Surrogate-model predictions

According to estimated HSE06 hybrid DFT, a Fe_Ga-Mo_Ga pair in β-gallium oxide (remark: shallow levels aren't counted) has a transition level ε(0/−1) measured from the VBM of 3.84 eV.
According to ML-predicted r2SCAN meta-GGA, In_i migration in BeO (beryllium oxide) (P6_3mc, hexagonal) (wurtzite, triply positive) has a migration barrier of 1.71 eV.